formula  space group  system  method  remark  result
Ag₂BeS₄Si  I4̄  -  ML-r2SCAN meta-GGA  -  static k value 8.3
Ga₃InLaMn₅Pd₁₀  P4/mmm  -  ML-r2SCAN meta-GGA  -  estimated electronic band gap 0.00 eV
TaS₂ contact to 1L-WSe₂  -  -  ML-r2SCAN+rVV10  -  work of separation without relaxation 0.35 J/m2
LiSn2F9  P-3c1  (10-12) surface  ML-r2SCAN meta-GGA  -  E_vac − E_VBM 10.13 eV
crystalline Zr3Tl on amorphous ZrO2 with 4.5 O/nm² between them  -  -  ML-r2SCAN meta-GGA  a learned potential made the glass; this method failed a lab check  effective work function 3.54 eV
Ca₇Ni₁₂O₃₂Ti  Cm  -  ML-r2SCAN+U  -  electron band mass 3.7 m_e
magnesium  I4̄3m  Sn as a dilute alloying solute  ML-r2SCAN meta-GGA  -  solution energy E_sol (elemental solute reference) -0.24 eV
Bi₂O₉Re₂  I4/mmm  -  ML-r2SCAN meta-GGA  -  estimated electronic band gap 0.00 eV
Ti8OsCu2Sb  P-1  -  ML-HSE06+D3  -  estimated electronic band gap 0.00 eV
Al₀.₀₆₂₅In₀.₉₃₇₅As/Al₀.₅₆₂₅Ga₀.₄₃₇₅As₀.₅Sb₀.₅ heterojunction on In₀.₄₈₂Al₀.₅₁₈As(001)  -  -  ML-HSE06 with spin–orbit coupling  this method failed a lab check  VBM of In₀.₉₃₇₅Al₀.₀₆₂₅As relative to Al₀.₅₆₂₅Ga₀.₄₃₇₅As₀.₅Sb₀.₅ -0.05 eV
Ca₂NbO₆V  P2₁/c  -  ML-r2SCAN+U  -  electron band mass 1.21 m_e
CsGa₂LiSe₂Te₂ (103) surface  I4̄m2  -  ML-RPBE  -  O adsorption energy (RPBE) 0.95 eV
dititanium carbide  P4₂/mnm  C vacancy migration, path: the easiest  ML-r2SCAN on a learned potential's paths  -  activation barrier for hopping 3.38 eV
Cd₂N₄Si  Pnma  -  ML-r2SCAN meta-GGA  -  electron band mass 0.58 m_e
BeLi₂S₄Sn  Pmn2₁  -  ML-HSEsol  -  formation energy from the elements -1.06 eV per atom
Ac₆Cu₆Sb₃Tl₆Zn₁₀  I4/mmm  -  ML-r2SCAN meta-GGA  -  estimated electronic band gap 0.00 eV
amorphous Si₀.₇₁Pb₀.₂₂Nb₀.₀₇O₁.₈₁  -  -  ML-r2SCAN with HSE06's shift  a learned potential made the glass; this method failed a lab check  estimated Tauc band gap 4.58 eV
CuSe₂–β-Ga₂O₃(100) interface  -  -  ML-r2SCAN meta-GGA  -  interfacial energy 1.22 J/m2
Al₂Cs₂LuNaO₄₆Si₁₄V₈ (001) surface  P1  -  ML-r2SCAN+U  -  surface formation energy 0.11 J/m2
magnesium pyrophosphate  P2₁/c  -  ML-r2SCAN meta-GGA  -  hole effective mass mp* 4.7 m_e
cesium dimolybdate (112) surface  P1̄  from the bulk band edges  ML-r2SCAN meta-GGA  -  E_vac − E_VBM 7.18 eV
GaO₆Sr₃Y (112̄0) surface  R3̄c  -  ML-r2SCAN+U  -  surface formation energy 0.98 J/m2
BaPt(AsO4)2  C2/m  -  ML-r2SCAN, without spin-orbit coupling, over all directions  -  electron band mass 1.49 m_e
Ac₂Ru₆SrTh₄  P2  -  ML-r2SCAN meta-GGA  -  estimated electronic band gap 0.00 eV